ML-r²SCAN gives Fe2CoBe7Al2 (R-3m) a formation energy of -0.21 eV per atom.
ML-r²SCAN gives orthorhombic Na4Zn3S5 (Pnma, orthorhombic) (remark: without LO-TO splitting) a highest zone-center phonon of 362 cm⁻¹.
ML-r²SCAN predicts that hexagonal Co3Zn7 (P-62m, hexagonal) has a phonon-limited resistivity at 300 K of 22.7 μΩ cm.
ML-r2SCAN+rVV10 gives Tl2HgAgTe4 (I-42m) a mean linear thermal expansion at 300 K of 11.2 ppm/K.
ML-r²SCAN gives Tm10Mn5SnGe2Pb9 (Cmcm) (remark: 4f levels left out) an estimated band gap of 0.00 eV.
ML-r2SCAN+rVV10 predicts that an In(101) coating on Pd2Si(0001) (remark: this method failed a lab check) has a work of separation of 2.07 J/m².
ML-r²SCAN predicts that cubic TaMo3Tc4 (Im-3m, cubic) has a plasma frequency of 6.71 eV.
ML-r²SCAN gives a-W59Ni19P16K6 (remark: a learned potential made the glass) a formation energy of 0.15 eV/atom.
ML-r2SCAN+rVV10 with HSE06 band edges predicts that cubic NaCl(100) on top of monoclinic Sc2Si2O7(110) has a valence offset (film less substrate) of 0.24 eV.
ML-r²SCAN predicts that the (010) surface of HfZr7Be20B16 (Fmmm) has a work function of 4.08 eV.
ML-r²SCAN gives orthorhombic SnOS(001) (Pnma, orthorhombic) (from the bulk band edges) an ionization energy of 6.96 eV.
ML-r2SCAN+rVV10 predicts that tetragonal Y8Ga7FeS24 (P-42m, tetragonal) has a formation energy of -1.59 eV per atom.